Crystal & Space group & System & Method & Remark & Ionization potential (IP) [eV] \\
\hline
Co$_2$AsP$_3$ & No. 4 & (1 0 -1) face, from the bulk band edges & ML-HSE06 & - & 5.60 \\
Y3PN2 & Pmmn & (001) surface, from the bulk band edges & ML-r2SCAN & - & 3.35 \\
LaAgTe$_2$ & No. 156 & (11-20) face, from the bulk band edges & ML-HSE06 & - & 5.12 \\
NaBiS$_2$ & No. 37 & (1 1 0) face, from the bulk band edges & ML-HSE06 & - & 5.20 \\
BaSrZnTeO$_6$ & No. 216 & (1 1 1) face, from the bulk band edges & ML-HSE06 & - & 5.80 \\
Am$_3$GaO$_6$ & No. 36 & (1 1 0) face, from the bulk band edges & ML-HSE06 & - & 4.96 \\
Bi$_3$AcTe$_6$ & No. 11 & (1 0 -2) face, from the bulk band edges & ML-r²SCAN+rVV10 & - & 5.13 \\
Hf$_2$N$_2$O & No. 164 & (10-10) face, from the bulk band edges & ML-r2SCAN & - & 4.96 \\
Ba$_2$K$_2$NiO$_2$S$_2$ & No. 139 & (0 0 1) face, from the bulk band edges & ML-HSE06 & - & 4.01 \\
In3AsTe6 & P-1 & (100) surface, from the bulk band edges & ML-HSE06 & - & 5.35 \\
CuMgF$_5$ & No. 14 & (1 0 0) face, from the bulk band edges & ML-HSE06 & - & 11.23 \\
Ti9SnO20 & C2/m & (021) surface, from the bulk band edges & ML-r2SCAN & - & 7.59 \\
NdBi$_2$O$_4$I & No. 123 & (1 1 3) face, from the bulk band edges & ML-HSE06 & 4f levels left out & 6.05 \\
Y3AsS6 & Cmc21 & (100) surface, from the bulk band edges & ML-r2SCAN & - & 5.36 \\
Na$_2$Mg$_3$As$_8$Pb$_2$ & No. 58 & (0 1 0) face, from the bulk band edges & ML-HSE06 & - & 4.03 \\
Rb$_2$HfCl$_6$ & No. 225 & (1 0 0) face, from the bulk band edges & ML-r²SCAN+rVV10 & - & 6.54 \\
AgReO$_4$ & No. 88 & (1 1 2) face, from the bulk band edges & ML-HSE06 & - & 8.15 \\
Ra$_2$C$_3$ & No. 12 & (0 1 0) face, from the bulk band edges & ML-HSE06 & - & 2.73 \\
Sr$_6$MgTeO$_{10}$ & No. 20 & (1 1 0) face, from the bulk band edges & ML-HSE06 & - & 4.99 \\
CaSnTeS6 & P312 & (2-1-12) surface, from the bulk band edges & ML-HSE06 & - & 6.64 \\
Ta3O7H & Cmmm & (100) surface, from the bulk band edges & ML-r2SCAN & - & 6.97 \\
Pd3(SbO4)2 & P-1 & (011) surface, from the bulk band edges & ML-HSE06 & - & 6.94 \\
NdMoO4Br & P-1 & (010) surface, from the bulk band edges & ML-HSE06 & 4f levels left out & 7.75 \\
Sr$_2$Sc$_2$(Al$_2$O$_5$)(AlO$_3$)$_2$ & No. 2 & (1 0 2) face, from the bulk band edges & ML-r2SCAN & - & 6.43 \\